A fitted model's guesses for possibly hypothetical materials (not first-principles results):

Hf4MgN2 (space group R-3m), neutral N vacancy, N-rich | ML-r2SCAN | formation energy: 4.4 eV